magnesium titanium oxide (Mg₂TiO₄) (Pnma) by ML-r2SCAN meta-GGA -> average linear thermal expansivity at T = 300 K 9.5 ×10⁻⁶ K⁻¹
CuYO3 (R-3) by ML-r2SCAN meta-GGA -> average linear thermal expansivity at T = 300 K 8.0 ×10⁻⁶ K⁻¹
chromium silicide (Cr₇Si₁₁) (C2/m) by ML-r2SCAN, quasi-harmonic to first order -> r²SCAN orientation-averaged coefficient of linear thermal expansion at 300 K 8.2 ×10⁻⁶ K⁻¹
Mn₂B₈Se₉S₃O₂ (P2/m) by ML-r2SCAN meta-GGA -> average linear thermal expansivity at T = 300 K 9.3 ×10⁻⁶ K⁻¹
Ir5CuGa6 (P2/m) by ML-r2SCAN, quasi-harmonic to first order -> r²SCAN orientation-averaged coefficient of linear thermal expansion at 300 K 10.5 ×10⁻⁶ K⁻¹
zirconium aluminum germanide (ZrAlGe) (Cmcm) by ML-r2SCAN, quasi-harmonic to first order -> r²SCAN orientation-averaged coefficient of linear thermal expansion at 300 K 11.0 ×10⁻⁶ K⁻¹
Mg-Pd-Cu compound Mg₆PdCu (I4/mmm) by ML-r2SCAN meta-GGA -> average linear thermal expansivity at T = 300 K 19.2 ×10⁻⁶ K⁻¹
GaAlP2 (R3m) by ML-r2SCAN meta-GGA -> average linear thermal expansivity at T = 300 K 4.2 ×10⁻⁶ K⁻¹